These calculated values have been blurred a little, so none is exact

## o-HfO2 [Pca21], nearest-neighbor V_O–V_O pair
approximate hybrid DFT (HSE06) results
E_bind for V_O′′ + V_O′′ ⇌ (V_O–V_O)′′′′ (positive if bound): 0.59 eV

## beta-Ga2O3 [C2/m], nearest-neighbor S_O–Mg_Ga pair
approximate hybrid DFT (HSE06) results
E_bind for Mg_Ga′ + S_O•• ⇌ (Mg_Ga–S_O)• (positive if bound): 1.02 eV

## rock-salt TiC [Fm-3m], diffusion of the Nb_Ti-V_Ti complex
approximate DFT (r2SCAN) results
remark: The search reached its limit of time before it had tried every likely hop, so a lower path is likelier than usual; The C atoms round a vacancy of Ti can bond to each other in many ways, of which a search meets only some
3D migration barrier: 7.05 eV

## cubic BN [F-43m], nearest-neighbor H_i–V_N pair
approximate hybrid DFT (HSE06) results
remark: v_N–H_i can rearrange into a lower defect; v_N can rearrange into a lower defect
E_bind for V_N• + H_i× ⇌ (V_N–H_i)• (positive if bound): 3.98 eV

## MgO [Fm-3m], Ti on Mg's site next to a vacancy of Mg
approximate hybrid DFT (HSE06) results
E_bind for Ti_Mg•• + V_Mg′′ ⇌ (Ti_Mg–V_Mg)× (positive if bound): 1.9 eV

## Si, nearest-neighbor Li_i–Pt_Si pair
approximate hybrid DFT (HSE06) results
E_bind for Pt_Si× + Li_i• ⇌ (Pt_Si–Li_i)• (positive if bound): 0.42 eV

## BAs [F-43m], Br migration by the interstitial mechanism, zinc-blende, charge -1
approximate DFT (r2SCAN) results
3D migration barrier: 1.04 eV

## zinc-blende GaAs [F-43m], Cu on Ga's site next to S on As's site
approximate hybrid DFT (HSE06) results
E_bind for neutral defects (positive if bound): 2.24 eV